Machine-learning estimates, not calculations

[ML-estimated r2SCAN] SiC in P6₃mc, diffusion of interstitial Sn, 4H, net charge +4: migration barrier = 3.59 eV
[surrogate HSE06] monoclinic HfO₂ in P2₁/c, P-Zr pair (PO–ZrHf): association energy (P_{O} (q = +7) + Zr_{Hf} (q = 0) -> (P_{O}–Zr_{Hf}) (q = +7), energy cost of separating the pair) = 0.04 eV